formula	functional	remark	result
4H-SiC–Ca0.6Si0.4O1.2N0.13 interface	ML-r2SCAN with hybrid band edges	a learned potential made the glass; this method failed a lab check	Ec(Ca0.6Si0.4O1.2N0.13) - Ec(4H-SiC) 0.89 eV
1L-MoS2–Zr0.8Y0.2O1.9 interface	ML-r2SCAN with hybrid band edges	a learned potential made the glass; this method failed a lab check	Ec(Zr0.8Y0.2O1.9) - Ec(MoS2) 2.26 eV
1L-WSe2–La0.6Lu0.4O1.5 interface	ML-r2SCAN with hybrid band edges	a learned potential made the glass; this method failed a lab check	Ec(La0.6Lu0.4O1.5) - Ec(WSe2) 3.01 eV
amorphous Al0.8Zr0.2O1.6 on monolayer WS2	ML-r2SCAN with hybrid band edges	a learned potential made the glass; this method failed a lab check	Ec(Al0.8Zr0.2O1.6) - Ec(WS2) 1.89 eV
4H-SiC–Zr0.9Er0.1O1.67N0.19 interface	ML-r2SCAN with hybrid band edges	a learned potential made the glass; this method failed a lab check; 4f levels left out	Ec(Zr0.9Er0.1O1.67N0.19) - Ec(4H-SiC) 0.05 eV
GaN–Be2Nb2O7 interface	ML-r2SCAN with hybrid band edges	a learned potential made the glass; this method failed a lab check	Ec(Be2Nb2O7) - Ec(GaN) 1.06 eV
amorphous Ge0.7La0.3O0.84N0.21 on 4H-SiC	ML-r2SCAN with hybrid band edges	a learned potential made the glass; this method failed a lab check	Ec(Ge0.7La0.3O0.84N0.21) - Ec(4H-SiC) -0.09 eV
4H-SiC–Y0.8Ga0.2O1.5 interface	ML-r2SCAN with hybrid band edges	a learned potential made the glass; this method failed a lab check	Ec(Y0.8Ga0.2O1.5) - Ec(4H-SiC) -0.09 eV
amorphous Dy0.7P0.3O1.1N0.47 on GaN	ML-r2SCAN with hybrid band edges	a learned potential made the glass; this method failed a lab check; 4f levels left out	Ec(Dy0.7P0.3O1.1N0.47) - Ec(GaN) 1.99 eV
1L-WSe2–Ta2Ti2O9 interface	ML-r2SCAN with hybrid band edges	a learned potential made the glass; this method failed a lab check	Ec(Ta2Ti2O9) - Ec(WSe2) -0.06 eV
1L-MoTe2–Ho0.7Si0.3O1.41N0.16 interface	ML-r2SCAN with hybrid band edges	a learned potential made the glass; this method failed a lab check; 4f levels left out	Ec(Ho0.7Si0.3O1.41N0.16) - Ec(MoTe2) 2.55 eV
4H-SiC–Nb0.6Hf0.4O1.67N0.42 interface	ML-r2SCAN with hybrid band edges	a learned potential made the glass; this method failed a lab check	Ec(Nb0.6Hf0.4O1.67N0.42) - Ec(4H-SiC) -0.58 eV
GaN–Ga0.9Sc0.1O1.5 interface	ML-r2SCAN with hybrid band edges	a learned potential made the glass; this method failed a lab check	Ec(Ga0.9Sc0.1O1.5) - Ec(GaN) 0.52 eV
amorphous Si0.8Sr0.2O1.8 on GaN	ML-r2SCAN with hybrid band edges	a learned potential made the glass; this method failed a lab check	Ec(Si0.8Sr0.2O1.8) - Ec(GaN) 3.38 eV
GaN–Zr0.9Ta0.1O2.05 interface	ML-r2SCAN with hybrid band edges	a learned potential made the glass; this method failed a lab check	Ec(Zr0.9Ta0.1O2.05) - Ec(GaN) 1.30 eV
GaN–Sr0.6B0.4O0.87N0.22 interface	ML-r2SCAN with hybrid band edges	a learned potential made the glass; this method failed a lab check	Ec(Sr0.6B0.4O0.87N0.22) - Ec(GaN) 1.64 eV
amorphous SmO2 on monolayer WS2	ML-r2SCAN with hybrid band edges	a learned potential made the glass; this method failed a lab check; 4f levels left out	Ec(SmO2) - Ec(WS2) 2.87 eV
GaN–Hf0.9Ca0.1O1.9 interface	ML-r2SCAN with hybrid band edges	a learned potential made the glass; this method failed a lab check	Ec(Hf0.9Ca0.1O1.9) - Ec(GaN) 1.93 eV
1L-MoS2–Lu0.8Ta0.2O1.7 interface	ML-r2SCAN with hybrid band edges	a learned potential made the glass; this method failed a lab check	Ec(Lu0.8Ta0.2O1.7) - Ec(MoS2) 3.03 eV
Si–In2O3 interface	ML-r2SCAN with hybrid band edges	a learned potential made the glass; this method failed a lab check	Ec(In2O3) - Ec(Si) -1.58 eV
amorphous Hf0.7Al0.3O1.13N0.48 on Si	ML-r2SCAN with hybrid band edges	a learned potential made the glass; this method failed a lab check	Ec(Hf0.7Al0.3O1.13N0.48) - Ec(Si) 1.06 eV
Si–Al0.9Ba0.1O1.05N0.26 interface	ML-r2SCAN with hybrid band edges	a learned potential made the glass; this method failed a lab check	Ec(Al0.9Ba0.1O1.05N0.26) - Ec(Si) 1.37 eV
GaN–Hf0.9Sc0.1O1.95 interface	ML-r2SCAN with hybrid band edges	a learned potential made the glass; this method failed a lab check	Ec(Hf0.9Sc0.1O1.95) - Ec(GaN) 1.87 eV
SiGe–ErNbO4 interface	ML-r2SCAN with hybrid band edges	a learned potential made the glass; this method failed a lab check; 4f levels left out	Ec(ErNbO4) - Ec(SiGe) 1.04 eV
amorphous Si0.6Ge0.4O2 on InAs	ML-r2SCAN with hybrid band edges	a learned potential made the glass; this method failed a lab check	Ec(Si0.6Ge0.4O2) - Ec(InAs) 3.84 eV
InAs–BeTiO3 interface	ML-r2SCAN with hybrid band edges	a learned potential made the glass; this method failed a lab check	Ec(BeTiO3) - Ec(InAs) 2.29 eV
1L-WSe2–In0.6Zn0.4O1.3 interface	ML-r2SCAN with hybrid band edges	a learned potential made the glass; this method failed a lab check	Ec(In0.6Zn0.4O1.3) - Ec(WSe2) -1.31 eV
amorphous Si0.8Hf0.2O1.71N0.19 on SiGe3	ML-r2SCAN with hybrid band edges	a learned potential made the glass; this method failed a lab check	Ec(Si0.8Hf0.2O1.71N0.19) - Ec(SiGe3) 3.41 eV
InGaP2–Hf0.7Al0.3O1.85 interface	ML-r2SCAN with hybrid band edges	a learned potential made the glass; this method failed a lab check	Ec(Hf0.7Al0.3O1.85) - Ec(InGaP2) 2.18 eV
amorphous Ga0.7La0.3O1.5 on SiGe	ML-r2SCAN with hybrid band edges	a learned potential made the glass; this method failed a lab check	Ec(Ga0.7La0.3O1.5) - Ec(SiGe) 0.83 eV
amorphous TiSiO4 on Si3Ge	ML-r2SCAN with hybrid band edges	a learned potential made the glass; this method failed a lab check	Ec(TiSiO4) - Ec(Si3Ge) 1.15 eV
amorphous Si0.9P0.1O2.05 on InAs	ML-r2SCAN with hybrid band edges	a learned potential made the glass; this method failed a lab check	Ec(Si0.9P0.1O2.05) - Ec(InAs) 5.10 eV